Surrogate-model predictions

zircon-type hafnium silicate, Ni_i–K_Si center / ML-predicted HSE06 hybrid DFT (remark: shallow levels aren't counted) / (+/0) donor level above the valence band 2.09 eV